Machine-learning estimates, not calculations

estimated HSE06 gives the Be_Ga-H_i associate in zinc-blende GaP (remark: shallow levels aren't counted) an E(0/−2) - E_VBM of 1.92 eV.
ML-r²SCAN gives Cr migration by the interstitial mechanism in BeO (P63mc) (wurtzite, charge 0) a migration barrier of 1.21 eV.